These calculated values have been blurred a little, so none is exact.

For the three-dimensional migration energy of Mo migration by the interstitial mechanism in Cu2O (Pn-3m, cuprite, charge +2) (remark: The search reached its limit of time before it had tried every likely hop, so a lower path is likelier than usual), approximate HSE06 yields about 0.74 eV.
The ΔE<sub>m</sub> for migration in the (0 0 1) plane obtained with approximate r²SCAN for interstitial As diffusion in tungsten(IV) sulfide (WS<sub>2</sub>) (P6<sub>3</sub>/mmc, bulk 2H, charge state +1, unpaired electrons: 2) (remark: r2SCAN's barrier changed by -0.22 eV from the smaller supercell to the larger, so it may not be converged in the cell's size) is about 0.1 eV.
Result for interstitial F diffusion in scandium sesquioxide (Sc<sub>2</sub>O<sub>3</sub>) (Ia-3, bixbyite, charge state -1), approximate HSE06 level, three-dimensional migration energy: 2.43 eV.
Within the approximate r²SCAN approximation, the three-dimensional migration energy for Ti-vacancy-assisted migration of Ti-site Ru in titanium(III) nitride (TiN) (remark: The lowest form has the vacancy as far from the guest as the definition allows, so they may repel, and be kept together only by the definition) takes the value 4.0 eV.
Method: approximate r²SCAN; property: migration energy along [0 0 1]; structure: interstitial Ru diffusion in hafnium(IV) silicate (HfSiO<sub>4</sub>) (I4<sub>1</sub>/amd, zircon-type, charge state +1, unpaired electrons: 1) (remark: If the spin changes on the way, to 3 unpaired electrons, the barrier in r2SCAN could be as low as 1.05 eV; If the spin changes on the way, to 3 unpaired electrons, the barrier in HSE06 could be as low as 1.08 eV); value: 1.52 eV.
